Machine-learning estimates, not calculations

{"formula": "m-ZrO2", "case": "Ag occupying one Zr site paired with the Na_i defect at nearest-neighbour distance", "xc": "surrogate HSE06", "remark": "shallow levels aren't counted", "ε(-1/-2) referenced to the valence band edge [eV]": 1.64}
{"formula": "rutile SnO2", "case": "Zr substituting for Sn paired with a F atom at an interstitial site", "xc": "estimated HSE06", "energy released by the reaction Zr_Sn(0) + F_i(-1) → Zr_Sn–F_i(-1) [eV]": 0.47}
{"formula": "diamond cubic Si", "sg": "Fd-3m", "case": "Si at an interstitial site paired with the Ag_Si substitutional defect at nearest-neighbour distance", "xc": "estimated HSE06", "binding energy (positive if they attract) (Ag_Si(-1) + Si_i(0) → Ag_Si–Si_i(-1)) [eV]": 2.84}
{"formula": "bixbyite In2O3", "case": "Ga on In's site next to Te on O's site", "xc": "surrogate HSE06", "remark": "shallow levels aren't counted", "transition level below conduction band (+6/+4) [eV]": 2.03}
{"formula": "GaN", "sg": "P63mc", "case": "Ga-site Zn with an adjacent Ga vacancy in charge state -3, wurtzite", "xc": "surrogate r2SCAN", "kinetic barrier to long-range diffusion [eV]": 2.19}
{"formula": "zinc-blende GaAs", "sg": "F-43m", "case": "complex of chlorine on the arsenic site and a Nb_Ga substitution", "xc": "ML-HSE06", "remark": "shallow levels aren't counted", "thermodynamic charge transition level (+1/0) from the valence band [eV]": 0.94}
{"formula": "wurtzite AlN", "sg": "P63mc", "case": "nearest-neighbour pair of one Be atom in an interstitial position and an extra Na atom between lattice sites", "xc": "ML-predicted HSE06", "remark": "shallow levels aren't counted", "+3/+1 level relative to the VBM [eV]": 3.17}
{"formula": "monoclinic Ga2O3", "case": "first-neighbour pair formed by the C interstitial and the Mn-on-Ga substitution", "xc": "surrogate HSE06", "remark": "shallow levels aren't counted", "position of the +1/0 level above the VBM [eV]": 2.6}